Surrogate-model predictions for real and hypothetical materials.

1. Ce₂Co₂In(201) surface (#127): ML-DFT (r2SCAN) work function 3.1 eV